The following values are all machine-learning estimates of the named functional's results, rather than calculations or measurements. Some random noise has been added.

Checked the surrogate r2SCAN interface segregation energy (lowest-energy interface site minus semiconductor bulk site) for one Li atom in an interstitial position sitting between the CaSi film and the Ge(001) surface (remark: an idealized interface) and got -0.5 eV.
Note on N on a host lattice site placed at the W-on-Si(110) interface (remark: an idealized interface): minimum segregation energy (interface minus semiconductor interior, at the most favourable site) with surrogate r2SCAN is about -2.1 eV.
Going by surrogate r2SCAN, the bulk-to-interface transfer energy (dopant energy at the best interface site minus that in the semiconductor) for TiRu on Si(001) with the Zn-on-Si substitution at the interface (remark: an idealized interface) should be -2.5 eV.
The short answer is that the surrogate r2SCAN interface segregation energy for one Be atom in place of a host Si atom at the interface between Mo3Si and Si(111) (remark: an idealized interface) is -1.9 eV.
Evaluating the energy of segregation (dopant at the optimal interface site minus dopant in the semiconductor) for substitutional As on the Si site sitting between the Al (fcc) film and the SiGe(001) surface (remark: an idealized interface) with surrogate r2SCAN gives -0.91 eV.
Surrogate r2SCAN interfacial segregation energy (energy at the preferred interface site, taking the semiconductor interior as zero) for Re (hcp) on Si(001) with one H atom in an interstitial position at the interface (remark: an idealized interface): -1.35 eV.
We report the surrogate r2SCAN segregation energy (energy change on moving the dopant from inside the semiconductor to its most stable interface site) for Zn on the Si sublattice at an interface site in the Os/Si(111) stack (remark: an idealized interface) as -1.79 eV.
With surrogate r2SCAN, the bulk-to-interface segregation energy for the PdCu (relaxed from COD 9008813)/Ge(001) interface with a single Ta interstitial (remark: an idealized interface) is -2.9 eV.
The predicted dopant segregation energy (best interface site relative to the semiconductor interior, negative if the interface is preferred) for the Cu interstitial at the plane of contact between Sc and SiGe(110) (remark: an idealized interface), using surrogate r2SCAN, is -2.6 eV.
What does surrogate r2SCAN give for the segregation energy (final minus initial energy as the dopant leaves the semiconductor interior for the best interface site) of Zr at an interstitial site at the interface between LaGe (relaxed from COD 7222537) and Ge(001) (remark: an idealized interface)? -2.62 eV.
The surrogate r2SCAN result for the interfacial segregation energy (energy at the preferred interface site, taking the semiconductor interior as zero) of Al at a site normally held by Si at the amorphous Zr0.9Al0.1O1.95/Si(001) interface (remark: an idealized interface; a learned potential made the glass) is about -0.5 eV.
The dopant segregation energy obtained with surrogate r2SCAN for the Sr5Ge3/Ge(110) heterointerface hosting an interstitial Ni atom (remark: an idealized interface) is about -1.16 eV.
The surrogate r2SCAN prediction for the segregation energy (best interface site versus semiconductor bulk, negative values favour pile-up) of one Cr atom in an interstitial position at the boundary between Si(110) and a film of PdSi (remark: an idealized interface) is -1.1 eV.
